Values estimated by a neural network for possibly hypothetical materials.

[ML-DFT (r2SCAN)] SrRhAuSi2 (Pmmn): Im ε_inter at ħω = 3 eV = 8.0
[ML-DFT (r2SCAN)] BaAuCuSn2 (P4/nmm): Im ε_inter at ħω = 3 eV = 11.3
[ML-DFT (r2SCAN)] SiRh4Fe4 (Cm): Im ε_inter at ħω = 3 eV = 17.9
[ML-DFT (r2SCAN)] Y3IrGe3 (C2/m): Im ε_inter at ħω = 3 eV = 13.5
[ML-DFT (r2SCAN)] Sc3IrAl3Ge2 (P-62m): Im ε_inter at ħω = 3 eV = 19.1
[ML-DFT (r2SCAN)] TaCo6Zn (Fm-3m): Im ε_inter at ħω = 3 eV = 18.5
[ML-DFT (r2SCAN)] Y2Pd4SnSi3 (P-4m2): Im ε_inter at ħω = 3 eV = 8.5
[ML-DFT (r2SCAN)] LaNiZn (P-6m2): Im ε_inter at ħω = 3 eV = 10.3
[ML-DFT (r2SCAN)] Ir3Te4O2 (C2/m): Im ε_inter at ħω = 3 eV = 14.6
[ML-DFT (r2SCAN)] TiZn5In3Cu7 (Fm-3m): Im ε_inter at ħω = 3 eV = 13.6
[ML-DFT (r2SCAN)] Eu3Zr2Fe24P44 (Pmn2_1): Im ε_inter at ħω = 3 eV = 17.9
[ML-DFT (r2SCAN)] Mg3PdCu2 (P4mm): Im ε_inter at ħω = 3 eV = 6.22
[ML-DFT (r2SCAN)] BaRh2Cr (R-3m): Im ε_inter at ħω = 3 eV = 13.6
[ML-DFT (r2SCAN)] Sr5Ti2Nb3Ir5Rh5 (F-43m): Im ε_inter at ħω = 3 eV = 19.6
[ML-DFT (r2SCAN)] Ba3FeB4Rh3 (P6_3/m): Im ε_inter at ħω = 3 eV = 10.7
[ML-r2SCAN+rVV10] CaGa6Sb3Te6 (P-31m): Im ε_inter at ħω = 3 eV = 13.7